Calculated results with some random noise added

approximate r2SCAN meta-GGA predicts that migration of the Cr interstitial in β-Si₃N₄ (charge state +2, unpaired electrons: 4) has an energy barrier for migration along [0 0 1] of 0.76 eV.
approximate r2SCAN meta-GGA predicts that migration of the Na interstitial in ordered zinc blende SiGe (charge state +1) has a migration barrier in all three dimensions of 0.93 eV.
approximate HSE06 hybrid DFT predicts that Ru migration by the interstitial mechanism in Y2O3 (Ia-3) (bixbyite, charge +1, unpaired electrons: 1) (remark: If the spin changes on the way, to 3 unpaired electrons, the barrier in r2SCAN could be as low as 2.10 eV; If the spin changes on the way, to 3 unpaired electrons, the barrier in HSE06 could be as low as 2.14 eV) has a migration barrier in all three dimensions of 2.66 eV.
approximate r2SCAN meta-GGA predicts that migration of the Cl interstitial in zinc blende ZnSe (charge state +1) has a migration barrier in all three dimensions of 0.78 eV.
approximate r2SCAN meta-GGA gives migration of the Be interstitial in hexagonal BN (charge state +2) a migration barrier within the (0 0 1) plane of 0.02 eV.
approximate r2SCAN meta-GGA gives migration of the P interstitial in 3C-SiC (charge state +1, unpaired electrons: 2) (remark: If the spin changes on the way, to 0 unpaired electrons, the barrier in HSE06 could be as low as 2.20 eV) a migration barrier in all three dimensions of 2.22 eV.
approximate r2SCAN meta-GGA gives diffusion of Ti-site Pd via Ti vacancies in hcp Ti a migration barrier within the (0 0 1) plane of 0.85 eV.
approximate HSE06 hybrid DFT gives C migration by the vacancy mechanism in SnO2 (P42/mnm) (rutile, on O's site, paired with a vacancy of O, charge 0, unpaired electrons: 2) (remark: At the lowest form or the saddle a carrier is only weakly bound, and spreads over much of the supercell) an energy barrier for migration along [0 0 1] of 2.69 eV.
approximate r2SCAN meta-GGA predicts that Co migration by the interstitial mechanism in LaAlO3 (R-3c) (rhombohedral, charge +1) (remark: At the highest saddle the closed shell isn't the lowest electronic state; If the spin changes on the way, to 2 unpaired electrons, the barrier in r2SCAN could be as low as 1.99 eV; If the spin changes on the way, to 2 unpaired electrons, the barrier in HSE06 could be as low as 1.74 eV) has an energy barrier for migration along [1 2 -1] of 3.44 eV.
approximate HSE06 hybrid DFT predicts that migration of the vanadium interstitial in zinc blende ZnTe (charge state 0, unpaired electrons: 3) (remark: The search reached its limit of time before it had tried every likely hop, so a lower path is likelier than usual; In r2SCAN, at the highest saddle, a mostly filled level lies 0.31 eV above the host's conduction edge, so with that method's gap the defect may not hold this charge there; If the spin changes on the way, to 5 unpaired electrons, the barrier in r2SCAN could be as low as 0.73 eV; If the spin changes on the way, to 5 unpaired electrons, the barrier in HSE06 could be as low as 0.82 eV) has a migration barrier in all three dimensions of 1.08 eV.
approximate r2SCAN meta-GGA gives migration of the Au interstitial in fluorite-type CaF₂ (charge state -1) (remark: In r2SCAN a form with the displaced host atom further from the guest, or the host further rearranged, lies up to 0.6 eV below the lowest compact form; The lowest form's or the saddle's largest moves, in the smaller cell and then in HSE06, add up to over 0.8 Å, so HSE06's value is less sure) a migration barrier within the (1 1 1) plane of 0.17 eV.
approximate HSE06 hybrid DFT gives migration of the Sb interstitial in zircon-type HfSiO₄ (charge state +3) an energy barrier for migration along [0 0 1] of 2.11 eV.
approximate HSE06 hybrid DFT gives Zr migration by the interstitial mechanism in Ge (Fd-3m) (diamond-cubic, charge +2, unpaired electrons: 2) a migration barrier in all three dimensions of 1.9 eV.
approximate r2SCAN meta-GGA predicts that diffusion of Se-site S via Se vacancies in bulk 2H-WSe₂ (charge state 0) has a migration barrier within the (0 0 1) plane of 3.26 eV.
approximate r2SCAN meta-GGA predicts that Mn migration by the interstitial mechanism in HfZrO4 (Pc) (ordered ferroelectric, charge +3, unpaired electrons: 4) has an energy barrier for migration along [1 0 0] of 2.15 eV.
approximate HSE06 hybrid DFT predicts that migration of the Pt interstitial in ordered zinc blende InGaAs₂ (charge state 0) has a migration barrier in all three dimensions of 0.41 eV.
approximate r2SCAN meta-GGA predicts that migration of the Ga interstitial in garnet Y₃Al₅O₁₂ (charge state +1) has a migration barrier in all three dimensions of 0.2 eV.
approximate r2SCAN meta-GGA gives diffusion of Rh-site Nb via Rh vacancies in fcc Rh a migration barrier in all three dimensions of 1.79 eV.
approximate r2SCAN meta-GGA predicts that migration of the S interstitial in tetragonal SrTiO₃ (charge state +2) has a migration barrier in all three dimensions of 1.4 eV.
approximate r2SCAN meta-GGA predicts that P migration by the interstitial mechanism in GeO2 (P42/mnm) (rutile, charge +3) has a migration barrier in all three dimensions of 2.73 eV.
approximate r2SCAN meta-GGA predicts that diffusion of C-site Sn via C vacancies in diamond-cubic C (charge state -2) (remark: r2SCAN's barrier changed by -0.90 eV from the smaller supercell to the larger, so it may not be converged in the cell's size) has a migration barrier in all three dimensions of 9.94 eV.
approximate r2SCAN meta-GGA predicts that Nb migration by the vacancy mechanism in Ni (Fm-3m) (fcc, on Ni's site, paired with a vacancy of Ni) has a migration barrier in all three dimensions of 1.3 eV.
approximate r2SCAN meta-GGA gives migration of the B interstitial in fcc Au a migration barrier in all three dimensions of 0.67 eV.
approximate r2SCAN meta-GGA gives W migration by the interstitial mechanism in TiO2 (P42/mnm) (rutile, charge +6) a migration barrier within the (0 0 1) plane of 1.24 eV.
approximate r2SCAN meta-GGA gives diffusion of Mo-site Ag via Mo vacancies in bcc Mo a migration barrier in all three dimensions of 1.37 eV.
approximate r2SCAN meta-GGA predicts that diffusion of As-site Sb via As vacancies in zinc blende AlAs (charge state -1) has a migration barrier in all three dimensions of 3.13 eV.
approximate r2SCAN meta-GGA gives migration of the Cu interstitial in zinc blende BAs (charge state +1) a migration barrier in all three dimensions of 0.98 eV.
approximate r2SCAN meta-GGA gives Si migration by the vacancy mechanism in YOF (R-3m) (rhombohedral, on Y's site, paired with a vacancy of Y, charge -2) a migration barrier within the (0 0 1) plane of 2.79 eV.
approximate r2SCAN meta-GGA gives migration of the Cr interstitial in bixbyite In₂O₃ (charge state +3, unpaired electrons: 3) (remark: r2SCAN's barrier changed by -0.30 eV from the smaller supercell to the larger, so it may not be converged in the cell's size) a migration barrier in all three dimensions of 1.49 eV.
approximate r2SCAN meta-GGA predicts that migration of the Br interstitial in ordered crystalline InGaZnO₄ (charge state +1) has an energy barrier for migration along [0 1 0] of 0.96 eV.
approximate r2SCAN meta-GGA gives W migration by the vacancy mechanism in TaC (Fm-3m) (rock-salt, on Ta's site, paired with a vacancy of Ta) a migration barrier in all three dimensions of 5.27 eV.
approximate r2SCAN meta-GGA gives Sn migration by the vacancy mechanism in ZnO (P63mc) (wurtzite, on Zn's site, paired with a vacancy of Zn, charge 0) a migration barrier within the (0 0 1) plane of 1.65 eV.